Approximate values: calculated results with some random noise added.

Our approximate hybrid DFT (HSE06) estimate of the binding energy Eb for EF = Ev + Eg/2 (energy cost of separating the pair) for a pair made of La replacing Hf and Si replacing Hf in monoclinic HfO2 is about 0.75 eV.
For V_{Hf}-mediated In_{Hf} diffusion in monoclinic HfO2 (P21/c, q = -5) (remark: The guest and the vacancy have formal charges of one sign, so they may repel, and be kept together only by the definition), the highest transition state energy for dopant hopping expected from approximate DFT (r2SCAN) is about 0.42 eV.
For a pair made of Al replacing Si and the H interstitial in quartz (SiO2) (P3221), the binding energy Eb for neutral defects (energy cost of separating the pair) expected from approximate hybrid DFT (HSE06) is 6.5 eV.
The approximate hybrid DFT (HSE06) prediction for the binding energy Eb for neutral defects (energy cost of separating the pair) of a pair made of a Si-on-C antisite and the F interstitial in 4H-SiC is 2.1 eV.
The approximate hybrid DFT (HSE06) (2+/0) charge transition level above the VBM for a pair made of Si replacing Al and the H interstitial in rhombohedral perovskite LaAlO3 (remark: Si_Al–H_i(+2) is lower with its parts further apart) is about 4.22 eV.
The approximate DFT (r2SCAN) value of the metastable (0/-) charge transition level above the VBM for a pair made of As replacing Si and As replacing Si in alpha-quartz SiO2 (remark: the host may rearrange around As_Si–As_Si(0)) is 4.54 eV.
Evaluating the n-type Schottky barrier height for BN (0001) (layered boron nitride structure) with a Pd (111) overlayer with approximate r2SCAN+rVV10 with HSE06 band edges gives 3.50 eV.
For a system consisting of V_{W}-mediated Zn_{W} diffusion in W, the approximate DFT (r2SCAN) solute-vacancy binding energy (positive = attractive) is about 0.3 eV.
As for Pm-3m HoMg (110) grown on P42/m PdS (101) (remark: this method failed a lab check: work of separation), the interfacial work of separation with approximate r2SCAN+rVV10 comes out at about 2.9 J m⁻².
The value we adopt for the approximate hybrid DFT (HSE06) (0/-) charge transition level below the CBM of a pair made of Si replacing Hf and an O vacancy in ordered Hf0.5Zr0.5O2 (Pc, long-range-ordered alloy) is 1.43 eV.
If approximate hybrid DFT (HSE06) is used for H_{i} diffusion in MgO (q = +1), the resulting ΔEm for 3D migration is 0.86 eV.
Method: approximate r2SCAN+rVV10 with HSE06 band edges; property: conduction band offset of BaAu2O4 with respect to BaS; structure: the I41/a BaAu2O4 (112)/Fm-3m BaS (100) heterojunction; value: about 0.2 eV.
